About these data: all values are estimated by a machine-learned model of the named method and are neither calculated nor measured. Some random noise has been added.

Note that the surrogate r2SCAN separation energy per unit area (after relaxation, impurity kept on the side that minimizes the energy) for baddeleyite-type HfO2(111) coated with Pd(001), with 1.1e15 atoms/cm² of F at the boundary (remark: not checked against measurements) is 0.8 J/m2.
System: zinc-blende AlAs in which the V_Al defect has captured an interstitial Ta atom; functional: surrogate HSE06; defect binding energy (pair and separate parts all uncharged, positive means bound): 4.6 eV.
The neutral-pair binding energy that surrogate HSE06 assigns to the Br-on-O substitution and an extra Pd atom between lattice sites side by side in α-quartz SiO2 is 0.6 eV.
Here the neutral-pair binding energy for an added H atom on top of the layer immediately neighbouring Fe at a site normally held by Mo in monolayer MoS2 is given by surrogate HSE06 as 2.28 eV.
The value we adopt for the surrogate r2SCAN segregation energy (minimum dopant energy over interface sites minus its energy within the semiconductor) of one Mo atom in an interstitial position at the interface between LaGe and SiGe(001) (remark: an idealized interface) is about -1.60 eV.
Surrogate r2SCAN predicts the best-site segregation energy (interface minus semiconductor interior) for Cr at an interstitial site at the interface between W and SiGe(001) (remark: an idealized interface) to be about -2.26 eV.
In surrogate r2SCAN, the interface segregation energy (referenced to the dopant inside the semiconductor, negative if the best interface site attracts it) associated with the Ru_i defect at the interface between Pb (fcc) and Si(111) (remark: an idealized interface) is -1.2 eV.
For TiN(001) bonded to VB(111) (CrB structure) with 8.6e14 O atoms per square centimetre in between (remark: not checked against measurements), the surrogate r2SCAN impurity-modified work of separation is about 0.6 J/m2.
According to surrogate HSE06, the neutral complex binding energy for ZnO (P63mc) with an extra Co atom between lattice sites sitting right next to the Te-on-O substitution equals about 0.4 eV.
We consider a pair of adjacent defects in WS2 (P63/mmc) comprising the Na interstitial and one Ti atom in an interstitial position, for which the surrogate HSE06 binding energy (neutral pair relative to its separate neutral parts, positive if bound) is about 0.63 eV.
For reference, the surrogate HSE06 defect binding energy (pair and separate parts all uncharged, positive means bound) for one W atom in place of a host Ge atom in the first coordination shell of Ru on a host lattice site in Ge (Fd-3m) is 1.0 eV.
Within the surrogate r2SCAN+rVV10 approximation, the work of separation (relaxed separated slabs minus the joined interface, per unit area, with the impurity on its preferred side) for NiAl(110) in contact with MgF2(110) (rutile structure) across an interface containing Si at a coverage of 3/4 ML (remark: this method failed a lab check: a work of adhesion's change between two substrates) takes the value 0.32 J/m².
Checked the surrogate HSE06 neutral-state binding energy for the C_O substitutional defect next to the N-on-O substitution in α-Al2O3 and got about 0.57 eV.
If you need the interfacial work of separation for the RuAl(110)/B-ended ZrB2(0001) (aluminium diboride structure) interface after the addition of 7.3e14 Ti atoms per square centimetre (remark: not checked against measurements), surrogate r2SCAN gives 3.71 J/m2.
The entry for an interstitial Pt atom in the first coordination shell of Si on the Te sublattice in zinc-blende CdTe records the surrogate HSE06 association energy (energy released on pairing, with all species neutral) as 2.2 eV.
For ZrSiO4 (I41/amd) containing F substituting for O and interstitial B as nearest neighbours, the pairing energy (isolated neutral defects minus neutral pair, positive if bound) at the surrogate HSE06 level of theory is about -0.7 eV.
With the surrogate r2SCAN+rVV10 functional, the relaxed work of adhesion for the Rh(001)/spinel-type ZnGa2O4(001) interface after the addition of a sheet density of 1.3e15 Si atoms per cm² (remark: this method failed a lab check: a work of adhesion's change between two substrates) works out to about 1.4 J/m2.
As for Te on the As sublattice next to a single Zn atom replacing B in BAs (remark: all defects neutral), the defect-defect binding energy with surrogate HSE06 comes out at about 2.3 eV.
